Rough figures, taken from calculations and perturbed at random

Calculations on Y on Hf's site next to a vacancy of O in baddeleyite-type HfO2 with approximate HSE06 yield a charge transition level (0/-1) below the conduction band minimum of 1.23 eV.